compound, symmetry, system, method, remark, result
"SiGe (Ge fraction 0.1875)/SiGe (Ge fraction 0.28125) heterojunction, coherently strained to (001)-oriented Si₀.₇₁₈₇₅Ge₀.₂₈₁₂₅", -, -, ML-HSE06+SOC, this method failed a lab check, valence band offset (Si₀.₈₁₂₅Ge₀.₁₈₇₅ relative to Si₀.₇₁₈₇₅Ge₀.₂₈₁₂₅) -0.07 eV
La2ZnCrO6, P-1, "(12-2) surface, from the bulk band edges", ML-DFT-HSE06, -, IP 6.45 eV